Every entry in this file is a machine-learned estimate of what the listed functional would return, not a calculated or measured result. Some random noise has been added.

Within the ML-HSE06 hybrid DFT approximation, the pairing energy for neutral pair from neutral constituents (positive = bound) for a defect pair of Cl substituting for S and Fe in an interstitial position (Cl_S–Fe_i) in zinc-blende ZnS takes the value 0.6 eV.
The table lists the ML-r²SCAN+rVV10 relaxed work of separation (impurity left on the energetically preferred surface) for the interface between CuPd(110) and PtCoO2(11-20) (delafossite structure) containing 0.80 ML of manganese (remark: this method has passed no lab check, and failed one on pairs that react) as 4.4 J/m².
In the ML-HSE06 hybrid DFT description of one sulfur atom in an interstitial position attached to a single N2V defect in diamond-cubic Ge (Fd-3m), the trapping energy (energy released when the neutral cluster binds one more neutral interstitial) is 3.96 eV.
Note that the ML-HSE06 hybrid DFT binding energy Eb for neutral defects (> 0 is attractive) for a Na substitutional on In complexed with a Zr interstitial in InP is about 2.68 eV.
